# Properties predicted by machine learning for possibly hypothetical materials (not first-principles results)

CaSc3Se4 (Cmmm) / ML-r2SCAN, from the Fermi surface / mean plasma frequency: 4.36 eV
amorphous Si35.6Ge2.9B2.9O12.9N45.7 / ML-r2SCAN meta-GGA (remark: a learned potential made the glass) / static dielectric constant: 7.7
LuZrN2 (Pmma), neutral V_N, N-rich limit / ML-r2SCAN meta-GGA / formation energy: 4.10 eV
ordered AlAs0.8P0.2 (P21) / ML-r2SCAN+rVV10 / mean lattice thermal conductivity with one isotope of each element at 300 K by the Boltzmann equation in r2SCAN: 51 W/(m K)
Sr(001) on KCl(110) (rock salt structure) / ML-r2SCAN+rVV10 (remark: this method failed a lab check) / work of separation: 0.31 J/m²
a-SiO2/(Cs,Na)Ox/a-HfO2 (Cs:Na = 75:25 in the interlayer) / ML-r2SCAN meta-GGA (remark: a learned potential made the glass; this method failed a lab check; the HfO2 is largely crystalline) / threshold shift: -2.174 V
Fr4TaO5 (I4) / ML-r2SCAN+U / formation energy: -2.01 eV/atom
ThSbS (P4/nmm) / ML-r2SCAN+rVV10 / bulk modulus: 97 GPa
H13C9SeSN9 (P21) / ML-r2SCAN+rVV10 / hole mass: 9.5 m_e
sodium tin tribromide(11-20) surface (R3c) / an ML model of the study of adsorption in HSE06+D4 (starting from r2SCAN's structures) / adsorption energy of O by HSE06+D4: 1.96 eV
Ba2Ca2MnSnO6 (P-3m1) / ML-r2SCAN meta-GGA / bulk modulus: 101 GPa
RbPdPu2S4 (Cmcm) / ML-r2SCAN meta-GGA / estimated band gap: 0.00 eV
GaSb0.625P0.375–Al0.125In0.875P heterointerface, coherently strained to (001)-oriented InP / ML-HSE06 + spin-orbit coupling (remark: this method failed a lab check) / electron barrier from the first layer into the second: -0.23 eV
NaGaGeO4 (P4/m), As_Ge / ML-r2SCAN with HSE06 band edges (remark: further charges may be stable) / transition level above valence band (0/-1): 3.99 eV
ordered Ge0.125Si0.875C (P-4m2) / ML-r2SCAN meta-GGA / mean linear thermal expansion at 300 K: 2.4 ppm/K
Re4Sb3Br2 (P-3m1) / ML-r2SCAN meta-GGA / estimated band gap: 0.15 eV
Zr2PtAu2SO10 (Pc) / ML-r2SCAN+U and HSE06 / electronic permittivity: 4.36
SrCuO2 (C2/m), at 300 K / ML-r2SCAN meta-GGA / isotopically pure lattice thermal conductivity: 8.2 W/(m K)
Pr2Bi2Pd7 (Pnma) / ML-r2SCAN+U / bulk modulus: 106 GPa
CaCd on amorphous HfO2 / ML-r2SCAN meta-GGA (remark: a learned potential made the glass) / unrelaxed work of separation: 2.51 J/m²
In2VCo(111) surface (Fm-3m) / ML-r2SCAN meta-GGA / surface energy: 0.99 J/m2
amorphous sodium-selenium-sulfur (11 at.% Na, 25 at.% Se and 64 at.% S) / ML-r2SCAN with HSE06's shift (remark: a learned potential made the glass; this method failed a lab check) / estimated Tauc gap: 1.99 eV
Sr5Au2N4 (P4/ncc) / ML-r2SCAN meta-GGA / mean electron effective mass: 0.80 m_e
amorphous Hf18Al7.2Si5.8Zr5O55N9 / ML-r2SCAN+rVV10 (remark: a learned potential made the glass) / formation energy: -3.19 eV/atom